Crystal, Method, Remark, Electron barrier [eV]
monolayer Sb2Te3 on CoSi2(111), ML-r2SCAN+rVV10 with HSE06 band edges, this method failed a lab check, 0.0
1L-PdSe2 supported on Al (100), ML-r2SCAN+rVV10 with HSE06 band edges, this method failed a lab check, 1.1
1L-TiS3 supported on Rh (111), ML-r2SCAN+rVV10 with HSE06 band edges, this method failed a lab check, 0.2
1L-TiS3 supported on Co (10-10), ML-r2SCAN+rVV10 with HSE06 band edges, this method failed a lab check, 0.1
1L-TiS3 supported on Ru (10-10), ML-r2SCAN+rVV10 with HSE06 band edges, this method failed a lab check, 0.0
1L-PtS2 supported on Y (10-10), ML-r2SCAN+rVV10 with HSE06 band edges, this method failed a lab check, 1.8
1L-BiOBr supported on Hf (10-10), ML-r2SCAN+rVV10 with HSE06 band edges, this method failed a lab check, -0.7
1L-WS2 supported on Ag (100), ML-r2SCAN+rVV10 with HSE06 band edges, this method failed a lab check, 0.5
monolayer GeS on Ru(10-10), ML-r2SCAN+rVV10 with HSE06 band edges, this method failed a lab check, 0.7
1L-Bi2Se3 supported on ZrSiS, ML-r2SCAN+rVV10 with HSE06 band edges, this method failed a lab check, -0.5
1L-ZrSe2 supported on Ir (111), ML-r2SCAN+rVV10 with HSE06 band edges, this method failed a lab check, 0.5
monolayer GaS on Pb(110), ML-r2SCAN+rVV10 with HSE06 band edges, this method failed a lab check, 0.4